ML-r²SCAN with HSE06 band edges predicts that the point defect Va_Ag in LiAg₂SbSe₄ (space group I-4) (remark: further charges may be stable) has a transition level above valence band (0/-1) of 0.09 eV.
ML-r2SCAN predicts that amorphous SiO2/HfO2 with an oxide layer of 75% Ga and 25% In (remark: a learned potential made the glass; this method failed a lab check; the HfO2 is largely crystalline) has a threshold shift of 0.047 V.